Properties predicted by machine learning for possibly hypothetical materials.

With ML-r2SCAN, we obtain for WCo3FeO6 (P1) a highest magnetic moment on any atom of 3.25 μB.